Within ML-r2SCAN+rVV10 with HSE06 band edges, Ti incorporated on the Ge sublattice (Ti_Ge) in GeSe2 (I-42d) (under the most favorable growth conditions for the defect) (remark: further charges may be stable) is found to have an E_form (E_F at midgap) of 0.7 eV.

Within an ML model of the study of a defect (r2SCAN+rVV10, against HSE06's band edges), Fe incorporated on the Mo sublattice (Fe_Mo) in Mo2GeS6 (Cmm2) (remark: further charges may be stable) is found to have a ΔH_f of the defect at E_F = E_VBM + E_g/2 in its most favorable growth limit of 1.7 eV.

Fe incorporated on the Al sublattice (Fe_Al) in Dy3Lu2Al3O12 (Pnnm) (under the most favorable growth conditions for the defect) was studied in ML-r2SCAN with HSE06 band edges (remark: further charges may be stable), where its E_form (E_F at midgap) equals 0.3 eV.

Ag on Sn's site in K2SnSe2 (P21/c) was studied in an ML model of the study of a defect (r2SCAN+rVV10, against HSE06's band edges, with one trapped carrier's self-interaction removed) (remark: further charges may be stable), where its ΔH_f of the defect at E_F = E_VBM + E_g/2 in its most favorable growth limit equals 0.8 eV.

Li on Ca's site in CaSiO3 (P-1) (in the growth that favours it most) was studied in ML-r2SCAN with HSE06 band edges (remark: further charges may be stable), where its E_form (E_F at midgap) equals 0.2 eV.

Br incorporated on the Se sublattice (Br_Se) in Ga3PoGe3Se5 (R-3m) (under the most favorable growth conditions for the defect) was studied in ML-r2SCAN+rVV10 with HSE06 band edges (remark: further charges may be stable), where its E_form (E_F at midgap) equals 0.9 eV.

A Ti vacancy (V_Ti) in Cs18Ti4O17 (P-3) (under the most favorable growth conditions for the defect) was studied in ML-r2SCAN with HSE06 band edges (remark: further charges may be stable), where its E_form (E_F at midgap) equals 2.5 eV.

Within ML-r2SCAN+rVV10 with HSE06 band edges, Mg on Ga's site in InMgGaSe3 (Cm) (in the growth that favours it most) (remark: further charges may be stable) is found to have an E_form (E_F at midgap) of 0.2 eV.

Within ML-r2SCAN with HSE06 band edges, Mg incorporated on the In sublattice (Mg_In) in AgInTeSe (Cc) (under the most favorable growth conditions for the defect) (remark: further charges may be stable) is found to have an E_form (E_F at midgap) of 0.7 eV.

Ta incorporated on the Zr sublattice (Ta_Zr) in ZrS2 (P-3m1) (under the most favorable growth conditions for the defect) was studied in ML-r2SCAN+rVV10 with HSE06 band edges (remark: further charges may be stable), where its E_form (E_F at midgap) equals 0.0 eV.

A Ba vacancy (V_Ba) in β-Ba2TiO4 (under the most favorable growth conditions for the defect) was studied in ML-r2SCAN with HSE06 band edges (remark: further charges may be stable), where its E_form (E_F at midgap) equals 0.1 eV.

Within ML-r2SCAN+rVV10 with HSE06 band edges, interstitial Br in MgGeSb2 (I-42d) (in the growth that favours it most) (remark: further charges may be stable) is found to have an E_form (E_F at midgap) of 2.5 eV.